Compound; Symmetry; System; Theory; Remark; Ec − ε(0/−) [eV]
Ga2AsP; R3m; Mg on Ga's site; ML-r2SCAN with HSE06 band edges; further charges may be stable; 1.81
CuZr2N3; #13; nitrogen self-interstitial; ML-DFT-HSE06; further charges may be stable; 0.96
AgZn2AlS4; #121; substitutional nickel impurity at the zinc site; ML-DD-RSH-CAM; further charges may be stable; 1.05
Ag2As3P3Se5; #14; vacant arsenic site; ML-r2SCAN+rVV10 with HSE06 band edges; further charges may be stable; 1.12
KS2O3; #9; substitutional carbon impurity at the oxygen site; ML-r2SCAN with HSE06 band edges; further charges may be stable; 2.28
Sr5P8; #12; substitutional carbon impurity at the phosphorus site; ML-DFT-HSE06; further charges may be stable; 1.20
Ga7InO12; #2; substitutional nitrogen impurity at the oxygen site; ML-DFT-HSE06; further charges may be stable; 2.15
Ca3ZrSi2O9; P21/c; Cl on O's site; ML-DFT-HSE06; further charges may be stable; 0.55
Sb(P3)2; P21/c; C on P's site; ML-r2SCAN+rVV10 with HSE06 band edges; further charges may be stable; 1.07
SrGeF6; #67; substitutional sulfur impurity at the fluorine site; ML-DFT-HSE06; further charges may be stable; 3.37
Ba3Ti2O7; #42; substitutional aluminum impurity at the titanium site; ML-DFT-HSE06; further charges may be stable; 2.98
AsSe2; #5; substitutional antimony impurity at the selenium site; ML-r2SCAN+rVV10 with HSE06 band edges; further charges may be stable; 1.06
Ca2Ge7O16; #117; substitutional chlorine impurity at the oxygen site; ML-r2SCAN with HSE06 band edges; further charges may be stable; 0.85
Li3BaHoO4; P21/m; Li on Ho's site; ML-DD-RSH-CAM; "further charges may be stable; 4f levels left out"; 4.58
CdGa4Sb4Se; #1; substitutional lithium impurity at the cadmium site; ML-r2SCAN with HSE06 band edges; further charges may be stable; 0.88
SnGeC2; Pmmn; Sb on Ge's site; ML-DFT-HSE06; further charges may be stable; 0.01